Output of a DFT surrogate for materials that may not exist (not first-principles results):

Formula  Symmetry  Method  Predicted bandgap energy [eV]
NiGaYSe4  P2/m  ML-r2SCAN+rVV10  0.43